Estimates, from a fitted model

Table. ML-estimated band gap energy [eV].
BiNdO9W2: 3.3
CuNiO3: 0.75
HgAlS2: 2.5
NaAl2Cd4B8Br3O18: 4.6
AgScS2: 2.1
Ce4FeS5O13: 2.7
Rb2TiCl4: 2.3
NiPd0.9Mn0.1O3: 1.3